Calculated results with some random noise added

1. monoclinic HfO2, interstitial H atom paired with an Y substitutional on Hf: approximate HSE06 (+/0) CTL above the VBM 0.28 eV